amorphous Si67Al20Ta13 oxide by an ML model of a learned potential → ρ 2.91 g/cm3
amorphous Sr72Si28 oxide by an ML model of a learned potential → ρ 4.04 g/cm3
amorphous Ge13Sb6S63Se18 by an ML model of a learned potential → ρ 2.90 g/cm3
amorphous Si86Sc14 oxynitride with 19% N by an ML model of a learned potential → ρ 2.56 g/cm3
amorphous Al85Ce15 oxynitride with 29% N by an ML model of a learned potential → ρ 3.35 g/cm3
52.6SiO₂–42.1MgO–5.3Al₂O₃ glass (mol%) by an ML model of a learned potential → ρ 2.56 g/cm3
amorphous Se60Sr40 oxide by an ML model of a learned potential → ρ 3.98 g/cm3
amorphous Si62La20Al18 oxynitride with 38% N by an ML model of a learned potential → ρ 3.67 g/cm3
43.8Al₂O₃–43.8SiO₂–12.5La₂O₃ glass (mol%) by an ML model of a learned potential → ρ 3.37 g/cm3
amorphous Ge35Ga11Te54 by an ML model of a learned potential → ρ 5.32 g/cm3
Si₀.₄₉Ti₀.₄₅Ta₀.₀₆O₁.₁₀₁N₀.₆₁₉ glass by an ML model of a learned potential → ρ 3.74 g/cm3
Si₀.₆₈Ta₀.₂₃La₀.₀₉O₁.₅₃₁N₀.₃₅₉ glass by an ML model of a learned potential → ρ 4.04 g/cm3